| Compound | Theory | Remark | Result |
|---|---|---|---|
| Sr0.5Pb0.5TiO3/NaTa0.5Sb0.5O3 heterostructure, strained to LSAT (001) | an ML model of a dielectric-dependent hybrid + SOC | this method failed a lab check | valence-band edge of Sr0.5Pb0.5TiO3 above that of NaTa0.5Sb0.5O3 2.0 eV |
| BaHf0.75Ti0.25O3/Ba0.5Pb0.5Zr0.75Ge0.25O3 heterostructure, strained to BaSnO3 (001) | an ML model of a dielectric-dependent hybrid + SOC | this method failed a lab check | valence-band edge of BaHf0.75Ti0.25O3 above that of Ba0.5Pb0.5Zr0.75Ge0.25O3 -0.6 eV |
| β-Al0.25In0.5Ga1.25O3/β-AlGaO3 on β-Ga2O3(001) | an ML model of a dielectric-dependent hybrid + SOC | this method failed a lab check | valence-band edge of β-Al0.25In0.5Ga1.25O3 above that of β-AlGaO3 0.3 eV |
| β-AlGaO3/β-AlIn0.25Ga0.75O3 heterostructure, strained to β-AlGaO3 (001) | an ML model of a dielectric-dependent hybrid + SOC | this method failed a lab check | valence-band edge of β-AlGaO3 above that of β-AlIn0.25Ga0.75O3 0.0 eV |
| BaSn0.25Ti0.75O3/SrSnO3 heterostructure, strained to GdScO3 (001) | an ML model of a dielectric-dependent hybrid + SOC | this method failed a lab check | valence-band edge of BaSn0.25Ti0.75O3 above that of SrSnO3 0.7 eV |
| β-In0.25Ga1.75O3/β-AlIn0.25Ga0.75O3 heterostructure, strained to β-Al0.5Ga1.5O3 (−201) | an ML model of a dielectric-dependent hybrid + SOC | this method failed a lab check | valence-band edge of β-In0.25Ga1.75O3 above that of β-AlIn0.25Ga0.75O3 0.2 eV |
| LaYO3/BiScO3 heterostructure, strained to SrSnO3 (001) | an ML model of a dielectric-dependent hybrid + SOC | this method failed a lab check | valence-band edge of LaYO3 above that of BiScO3 -0.8 eV |
| BaSnO3/YGa0.25Lu0.75O3 heterostructure, strained to PbSnO3 (001) | an ML model of a dielectric-dependent hybrid + SOC | this method failed a lab check | valence-band edge of BaSnO3 above that of YGa0.25Lu0.75O3 -1.0 eV |
| NaTaO3/PbZrO3 on NaNbO3(001) | an ML model of a dielectric-dependent hybrid + SOC | this method failed a lab check | valence-band edge of NaTaO3 above that of PbZrO3 -1.3 eV |
| NaNbO3/LaAlO3 heterostructure, strained to GdScO3 (001) | an ML model of a dielectric-dependent hybrid + SOC | this method failed a lab check | valence-band edge of NaNbO3 above that of LaAlO3 0.0 eV |
| β-Ga2O3/β-Al0.75In0.5Ga0.75O3 heterostructure, strained to β-Al0.25Ga1.75O3 (010) | an ML model of a dielectric-dependent hybrid + SOC | this method failed a lab check | valence-band edge of β-Ga2O3 above that of β-Al0.75In0.5Ga0.75O3 -0.1 eV |
| LaGaO3/PbZr0.5Sn0.5O3 heterostructure, strained to SrTiO3 (001) | an ML model of a dielectric-dependent hybrid + SOC | this method failed a lab check | valence-band edge of LaGaO3 above that of PbZr0.5Sn0.5O3 -0.8 eV |
| β-Ga2O3/β-Al1.25Ga0.75O3 heterostructure, strained to β-AlGaO3 (001) | an ML model of a dielectric-dependent hybrid + SOC | this method failed a lab check | valence-band edge of β-Ga2O3 above that of β-Al1.25Ga0.75O3 0.2 eV |
| KTaO3/K0.5Ag0.5NbO3 heterostructure, strained to CaZr0.75Hf0.25O3 (001) | an ML model of a dielectric-dependent hybrid + SOC | this method failed a lab check | valence-band edge of KTaO3 above that of K0.5Ag0.5NbO3 -0.4 eV |
| SrZr0.75Sn0.25O3/Ba0.5Ca0.5Zr0.25Hf0.75O3 heterostructure, strained to PbZr0.75Ti0.25O3 (001) | an ML model of a dielectric-dependent hybrid + SOC | this method failed a lab check | valence-band edge of SrZr0.75Sn0.25O3 above that of Ba0.5Ca0.5Zr0.25Hf0.75O3 0.0 eV |
| BiLuO3/SrZr0.75Ti0.25O3 heterostructure, strained to BaSn0.5Ti0.5O3 (001) | an ML model of a dielectric-dependent hybrid + SOC | this method failed a lab check | valence-band edge of BiLuO3 above that of SrZr0.75Ti0.25O3 1.2 eV |